Output of a DFT surrogate for known or invented materials.

Calculations on PdZrAs (P$\bar{6}$2m, No. 189) with ML-r²SCAN yield a lowest plasmon frequency of 18.2 eV.
Calculations on Bi$_2$Zr$_3$P (Cmcm, No. 63) with ML-r²SCAN+rVV10 yield a lowest plasmon frequency of 17.5 eV.
With ML-r²SCAN, we obtain for La$_2$Co$_3$GeP$_3$Os (P$\bar{4}$m2, No. 115) a lowest plasmon frequency of 17.2 eV.
With ML-r²SCAN, we obtain for BaB$_3$Co$_8$ (R3m, No. 160) a lowest plasmon frequency of 14.0 eV.
Calculations on VSiAs (Pnma, No. 62) with ML-r²SCAN yield a lowest plasmon frequency of 21.1 eV.
Calculations on Sc$_4$SbAsSe$_2$ (P2/m, No. 10) with ML-r²SCAN yield a lowest plasmon frequency of 17.7 eV.
With ML-r²SCAN+rVV10, we obtain for LaCd2Al3 (P6/mmm) a lowest plasmon frequency of 12.5 eV.
Calculations on Bi$_3$Y$_8$AsPo$_4$ (R$\bar{3}$m, No. 166) with ML-r²SCAN+rVV10 yield a lowest plasmon frequency of 7.9 eV.
Calculations on Nd3Cu3Ga8 (Immm) with ML-r²SCAN yield a lowest plasmon frequency of 14.0 eV.
With ML-r²SCAN, we obtain for YC$_3$Al$_8$ (P3m1, No. 156) a lowest plasmon frequency of 16.9 eV.
Calculations on Sn$_{12}$Ni$_4$Sr (Im$\bar{3}$, No. 204) with ML-r²SCAN yield a lowest plasmon frequency of 14.0 eV.
With ML-r²SCAN, we obtain for SnNi$_2$Sr (P6$_3$/mmc, No. 194) a lowest plasmon frequency of 11.6 eV.
Calculations on Pd$_3$Ir$_2$Sn$_4$Mn$_2$Sc$_{12}$ (C2, No. 5) with ML-r²SCAN yield a lowest plasmon frequency of 13.7 eV.
Calculations on ZnGa2Al2 (P4/nmm) with ML-r²SCAN yield a lowest plasmon frequency of 14.3 eV.
With ML-r²SCAN, we obtain for Cr$_5$AlTiSiC$_4$ (Pm$\bar{3}$m, No. 221) a lowest plasmon frequency of 18.3 eV.
With ML-r²SCAN, we obtain for Nb$_4$PO$_3$ (Pm$\bar{3}$m, No. 221) a lowest plasmon frequency of 16.1 eV.